Predictions of a model fitted to DFT for possibly hypothetical materials (not first-principles results)

compound; symmetry; method; estimated band gap Eg [eV]
orthorhombic ZrSnTe3; Pnma, orthorhombic; ML-r2SCAN; 0.40
rhombohedral Ge2Zn17; R-3m, rhombohedral; ML-r2SCAN; 0.00
monoclinic SrMn(AsO4)2; C2/m, monoclinic; ML-r2SCAN+U; 2.24
hexagonal MgNb2N3; P6_322, hexagonal; ML-r2SCAN; 0.00
C9H6O8Pb2; P-1; ML-r2SCAN+rVV10; 3.54
tetragonal Pd2AuH2; I4/mmm, tetragonal; ML-r2SCAN; 0.00
tetragonal La2Eu6H8I3Br7; P4mm, tetragonal; ML-r2SCAN+rVV10; 0.45
orthorhombic Sr2AuAl; Amm2, orthorhombic; ML-r2SCAN; 0.00
tetragonal Pd4Pt5Al; I4/mmm, tetragonal; ML-r2SCAN+rVV10; 0.00
TiWO4; Cmmm; ML-r2SCAN+U; 0.38
Zn6B8S3; P-3m1; ML-r2SCAN; 0.00
rhombohedral BiMg2GaO6; R3, rhombohedral; ML-r2SCAN; 1.83